According to ML-r2SCAN, C2 Sr7 Zr3 (Cmmm) has a hyperbolic bandwidth of 0.000 eV. According to ML-r²SCAN+U, Ba1 Fe3 O12 Si4 (R3) has a m*<sub>DOS</sub> (electrons) of 3.8 m0. At the ML-r2SCAN level, Au4Ga2In (R-3m) shows a reflection dip wavelength λ<sub>dip</sub> of 553 nm. According to ML-r²SCAN+rVV10 shifted to the HSE06 gap, Cl18 Fe3 Hg3 K2 Rb1 (P-1) has a Δn(λ → ∞) of 0.045. According to ML-r²SCAN with HSE06's shift, amorphous 82Al<sub>2</sub>O<sub>3</sub>-10Ta<sub>2</sub>O<sub>5</sub>-8La<sub>2</sub>O<sub>3</sub> (mol%) (remark: a learned potential made the glass; this method failed a lab check) has a real part of the refractive index at 633 nm of 1.771. At the ML-r2SCAN level, BaMgOS (P63mc) shows an estimated lowest direct bandgap of 3.62 eV. At the ML-r2SCAN level, As13 Cd1 H13 Th1 (C2/c) shows a r2SCAN band gap before spin-orbit correction of 1.38 eV. At the ML-r2SCAN level, Ca5 La1 Sn2 (Immm) shows an interband contribution to ε<sub>2</sub> at 3 eV of 10.1.